{"formula": "Cd(0001) on a zircon-structured YVO4(110) substrate", "xc": "ML-r²SCAN+rVV10", "remark": "this method failed a lab check", "work of separation [J/m²]": 0.43}
{"formula": "CuPd(110) on SiC(11−20) (4H structure)", "xc": "ML-r²SCAN+rVV10", "remark": "this method failed a lab check", "work of separation [J/m²]": 2.99}
{"formula": "Ca(001) on a Co2Si-structured Ni2Si(100) substrate", "xc": "ML-r²SCAN+rVV10", "remark": "this method failed a lab check", "work of separation [J/m²]": 2.36}
{"formula": "Pt3Sn(111) on MgO(110) (rock salt structure)", "xc": "ML-r²SCAN+rVV10", "remark": "this method failed a lab check", "work of separation [J/m²]": 1.93}